Values estimated by a neural network for possibly hypothetical materials (not simulated directly)

crystal  space group  system  theory  remark  result
Ba2Zr4CrPb4Se2S14  C2/c  -  ML-r²SCAN  -  G-modulus 24.8 GPa
LaLuO3/LaInO3 on La0.5Bi0.5AlO3(001)  -  -  an ML model of a dielectric-dependent hybrid with spin–orbit coupling  this method failed a lab check  conduction band offset (second layer relative to the first layer) -1.73 eV
amorphous Y60Hf40 oxynitride with 50% N  -  -  ML-r2SCAN with HSE06's shift  a learned potential made the glass; this method failed a lab check  estimated Tauc gap energy ET 3.19 eV
Li2MnO3  C2/m, no. 12  neutral O vacancy (VO), under oxygen-rich conditions  ML-r2SCAN+rVV10  -  formation energy E_f 3.91 eV
Sr4Mg2SiGe2Te3S4  P-1  -  ML-r2SCAN+rVV10  -  formation energy -1.48 eV atom⁻¹
ZnO (10-10) covered by YB2  -  -  ML-r2SCAN with HSE06 band edges  this method failed a lab check  Schottky barrier height for electrons -0.19 eV
LiB2O2N (1 1 6)  I-4m2, no. 119  -  ML-r²SCAN  -  VBM depth below vacuum 5.54 eV
amorphous GeMgOxNy (Ge:Mg = 87:13, O:N = 93:7)  -  -  an ML model of a learned potential  -  volumetric mass density 3.44 g/cc
Ca3Gd4O9  R3, no. 146  -  ML-r2SCANh  -  high-frequency relative permittivity 3.65
SrYAlTe4  P21/m  -  ML-r2SCAN+rVV10  -  valence-band hole effective mass 0.47 m0
La2O2Se (0001) (P-3m1)/HfSe3 (001) (P21/m) junction  -  -  ML-r2SCAN+rVV10  this method failed a lab check  W_sep 0.38 J/m2
NiAg  P63/mmc  Ag and Ni on each other's sites, charge: 0  ML-r²SCAN  -  formation energy of a pair of neighbouring anti-site defects 0.06 eV
CsCuAu2S2  C2/m, no. 12  -  ML-r²SCAN  -  r2SCAN electronic dielectric constant 5.40
BiNbO4  Pbcn  -  ML-r²SCAN  -  electron effective mass 1.34 m0
LaSc2IO8  Pnma, no. 62  neutral I vacancy (VI), under iodine-rich conditions  ML-r2SCAN+U  -  formation energy E_f 8.18 eV
C2/m TaSb2(001) on Fm-3m CaF2(111)  -  -  ML-r2SCAN+rVV10 with HSE06 band edges  this method failed a lab check  Schottky barrier height for electrons 2.49 eV